a-Hf26.7Sr6.2Si5.8O41.7N19.6
functional: ML-r2SCAN+rVV10
remark: a learned potential made the glass
Young modulus: 125 GPa

Zn3Sr4Cl14 (10-10) (P-62m), from the bulk band edges
functional: ML-HSE06
E_vac − E_VBM: 8.37 eV

Mo3AlN5 (102) (P4/nmm)
functional: an ML model of the study of adsorption in HSE06+D4 (starting from r2SCAN's structures)
energy of adsorption of CO from the D4-corrected HSE06 hybrid functional: -2.07 eV

cuprite Cu2O(110)/cubic KMgF3(110) stack
functional: ML-r2SCAN+rVV10
remark: this method failed a lab check
work of separation (WoS): 0.89 J/m²

film of crystalline Cd3Fe on amorphous HfO2, with 2 O/nm² at the interface
functional: ML-r2SCAN
remark: a learned potential made the glass
W_sep (unrelaxed): 1.84 J/m²

Bi4SiSe7 (P-3m1), neutral Se vacancy defect, selenium chemical potential at its upper limit
functional: ML-r2SCAN+rVV10
formation enthalpy: 1.62 eV

CsFr3P20 (210) (Pmc21)
functional: ML-r2SCAN+rVV10
E_vac − E_VBM: 4.23 eV

AgCu7 (I4/mmm)
functional: ML-r2SCAN
incompressibility: 151 GPa

AlGaN2(000-1) contacted by Zr2Si
functional: ML-r2SCAN with HSE06 band edges
remark: this method failed a lab check
barrier height Φ_Bn: 1.62 eV

BeSrGeS4 (Ama2)
functional: ML-r2SCAN
E_f: -1.27 eV per atom

Pna21 ZnGeN2(010) on Fd-3m Ge(110)
functional: ML-r2SCAN+rVV10
remark: this method failed a lab check
work of separation (WoS): 1.85 J/m²

film of SnTa on amorphous ZrO2
functional: ML-r2SCAN
remark: a learned potential made the glass; this method failed a lab check
WF_eff: 4.33 eV

LuGaAg2S4 (R3)
functional: ML-r2SCAN
static ε_r: 11.6

Mg2TeS (P-4m2), P on S's site
functional: an ML model of the study of a defect (r2SCAN, against HSE06's band edges, with one trapped carrier's self-interaction removed)
remark: further charges may be stable
defect formation enthalpy at mid-gap E_F under the growth conditions most favourable to the defect: 0.72 eV

Y2TiV2Si6W (Pmm2)
functional: ML-r2SCAN
estimated VBM–CBM gap: 0.00 eV

PtSnTa2F14 (C2)
functional: ML-r2SCAN+rVV10
E_f: -2.92 eV per atom

In3IrNb2 (P63/mmc)
functional: ML-r2SCAN, from the Fermi surface
average Drude plasma frequency: 2.80 eV

Ba21Sc3SbP7Au4 (311) (C2/m)
functional: ML-r2SCAN+rVV10
vacuum work function: 2.42 eV

Nb2Ge (P-62m)
functional: ML-r2SCAN+rVV10, quasi-harmonic to first order
average linear CTE at 300 K (r2SCAN): 7.1 ×10⁻⁶ K⁻¹

Ir2MnHf3 (P4mm)
functional: ML-r2SCAN+rVV10
estimated VBM–CBM gap: 0.00 eV

Sn(100) on a GeO2(110) (rutile type) substrate
functional: ML-r2SCAN+rVV10 with HSE06 band edges
barrier height Φ_Bn: 0.53 eV

PdFeBi2O6 (P1)
functional: ML-HSE06
ε_∞: 7.50

KNbO3/Ba0.5Pb0.5TiO3 interface on Ba0.5Pb0.5SnO3(001)
functional: an ML model of a dielectric-dependent hybrid + spin-orbit coupling
remark: this method failed a lab check
CBO (Ba0.5Pb0.5TiO3 − KNbO3): 0.27 eV

crystalline ZrAlN2 on amorphous HfO2
functional: ML-r2SCAN
remark: a learned potential made the glass; this method failed a lab check
WF_eff: 3.41 eV

Ti3MoC4 (I4/mmm)
functional: ML-r2SCAN, from the Fermi surface
average Drude plasma frequency: 4.82 eV

In0.5Ga0.5As0.9375Sb0.0625/AlSb interface on InP(001)
functional: ML-HSE06 + spin-orbit coupling
remark: this method failed a lab check
CBO (AlSb − In0.5Ga0.5As0.9375Sb0.0625): 0.86 eV

In3Ti6P2C3 (C2/m)
functional: ML-r2SCAN
E_f: -0.85 eV per atom

trigonal La2O3(0001)/orthorhombic GeSe(100) stack
functional: ML-r2SCAN+rVV10
remark: this method failed a lab check
work of separation (WoS): 0.59 J/m²

Ir2TiNi2 (P2/m)
functional: ML-r2SCAN+rVV10
modulus of rigidity: 123 GPa

(CO2)2(TeO3) (R-3)
functional: ML-r2SCAN
r2SCAN high-frequency relative permittivity: 3.45

fcc Cu(100)/cubic IrP3(100) stack
functional: ML-r2SCAN+rVV10 with HSE06 band edges
remark: this method failed a lab check
barrier height Φ_Bn: 1.14 eV

Ag2Ga2Se3S (C2), interstitial Li
functional: an ML model of the study of a defect (r2SCAN, against HSE06's band edges)
remark: further charges may be stable
defect formation enthalpy at mid-gap E_F under the growth conditions most favourable to the defect: 0.84 eV